Estimates for ideal, clean interfaces

Fm-3m VH2(111) on R-3m Sb(0001) by ML-predicted r²SCAN+rVV10 -> work of separation 0.59 J/m2